Estimates for ideal, clean interfaces

Fm-3m HoTe(100) on P63/mcm Nb5N6(0001) by ML-r2SCAN+rVV10 => work of separation 1.68 J/m²
Pm3̄m HoTl(110) grown on P3̄m1 MgO₂H₂(0001) by ML-r2SCAN+rVV10 (remark: this method failed a lab check: work of separation) => work of separation 0.71 J/m²
Pnnm PtGe₂(010) grown on Fm3̄m Cu(100) by ML-r2SCAN+rVV10 => work of separation 2.58 J/m²
P6₃/mmc Os(101̄1) grown on P2₁ Te₂O₅(100) by ML-r2SCAN+rVV10 (remark: this method failed a lab check: work of separation) => work of separation 2.47 J/m²
Pm3̄m Ni₃Si(111) grown on Fm3̄m Rh(111) by ML-r2SCAN+rVV10 => work of separation 4.6 J/m²
P6̄2m TaN(101̄0) grown on Pbcn Mo₂C(010) by ML-r2SCAN+rVV10 => work of separation 5.19 J/m²
I4̄3d Y₂C₃(110) grown on Fm3̄m YN(100) by ML-r2SCAN+rVV10 (remark: this method failed a lab check: work of separation) => work of separation 1.67 J/m²
F4̄3m TbNiSb(100) grown on P4/nmm TmOI(001) by ML-r2SCAN+rVV10 => work of separation 0.75 J/m²